Approximate values from a learned model for possibly hypothetical materials (not simulated directly)

Sr2CaO3 (Fddd), interstitial H; an ML model of the study of a defect (r2SCAN, against HSE06's band edges) (remark: further charges may be stable); defect formation energy at mid-gap under the most favorable growth conditions: 1.1 eV
Ag₂SO₄ (C2/c); ML-r²SCAN; conduction-band effective mass: 0.5 mₑ
Ca-Pd compound Ca₄Pd (I4₁/amd); ML-r²SCAN; bulk modulus: 25 GPa
lanthanum aluminum oxide (LaAlO₃) (R3̄c), substitutional Mg on the La site (Mg_La); ML-HSE06 (remark: further charges may be stable); trap level E_t − E_v (1-/0): 0.4 eV